Ba0.5Sr0.5HfO3/Sr0.5Ca0.5ZrO3 interface, strained to PrScO3 (001) by an ML model of a dielectric-dependent hybrid+SOC (remark: this method failed a lab check) -> electron barrier from the first layer into the second -0.02 eV
a-SiO2/a-HfO2 heterostructure with a ternary oxide interlayer of 75 cation% Dy and 25 cation% Tb by ML-r2SCAN (remark: a learned potential made the glass; this method failed a lab check; the HfO2 is largely crystalline) -> threshold shift -0.394 V
amorphous Ga49Se51 by ML-r2SCAN+rVV10 (remark: a learned potential made the glass) -> Young's modulus 47.2 GPa
Ba8PdBi5 [#82], Pd and Ba on each other's sites, charge: 0 by ML-r2SCAN -> energy to exchange two nearby atoms 2.83 eV
(100) Cu2HgSiTe2S2 surface [#5], from the bulk band edges by ML-HSE06 -> ionization potential 5.02 eV
MgScCrS4 [#74], point defect P(Cr), in the growth that favours it most by ML-r2SCAN+rVV10 with HSE06 band edges (remark: further charges may be stable) -> formation energy with Fermi level in mid gap 1.24 eV
HfWC2 [#160], neutral point defect Va(C), C-rich by ML-r2SCAN -> formation energy 1.18 eV
TlMoS2 [P63/mmc], (10-10) surface by ML-r2SCAN+rVV10 -> work function 4.24 eV